Estimates from a network trained on simulations

compound & theory & remark & result \\
\hline
amorphous Si0.66Lu0.34O1.471N0.239 & ML-r2SCAN+rVV10 & a learned potential made the glass & Young's modulus E 98 GPa \\
InxGa1−xP (x = 0.9375)/In0.8125Al0.1875As0.25P0.75 heterostructure, (001) orientation, at the in-plane lattice constant of In0.8125Ga0.1875P & ML-HSE06 + spin-orbit coupling & this method failed a lab check & CBO (In0.8125Al0.1875As0.25P0.75 − In0.9375Ga0.0625P) 0.14 eV \\
AlInP2(100) (P-4m2) [zincblende (110)]/CdSe(0001)A (P63mc) heterostructure & ML-r2SCAN+rVV10 with HSE06 band edges & - & VBO (AlInP2 − CdSe) 0.23 eV \\
ErPt3 on SiGe(110) & ML-r2SCAN with HSE06 band edges & this method failed a lab check; 4f levels left out & Schottky barrier Φ_n 0.80 eV \\